Learned estimates of DFT results:

hexagonal Cd(10-11) deposited on orthorhombic MgSiN₂(100)
functional: ML-r²SCAN+rVV10 with HSE06 band edges
remark: this method failed a lab check
electron injection barrier: 3.11 eV